# Properties predicted by machine learning for materials that may not exist

ML-r2SCAN+U predicts that Mn₄CaSr₃F₁₆ (space group P4/nbm, no. 125) has a m_dh* of 13.2 m0.
ML-r2SCAN+rVV10 gives GdNaSe₂ (space group R-3m, no. 166) a predicted smallest direct gap including spin–orbit coupling (SOC) of 2.43 eV.